Estimated by a model fitted to DFT

hexagonal Pt2Ge(10-10) on a trigonal TiSe2(0001) substrate by ML-estimated r²SCAN+rVV10 -> ideal work of separation 0.94 J/m^2
cubic SrTl(100) on a hexagonal LaSeF(10-10) substrate by ML-estimated r²SCAN+rVV10 (remark: this method failed a lab check: work of separation) -> ideal work of separation 0.97 J/m^2
rhombohedral NaHoS2(0001) on a hexagonal InGaO3(0001) substrate by ML-estimated r²SCAN+rVV10 -> ideal work of separation 0.87 J/m^2
Fd-3m YNi2(111) on Im-3m Cs(100) by ML-estimated r²SCAN+rVV10 -> ideal work of separation 0.76 J/m^2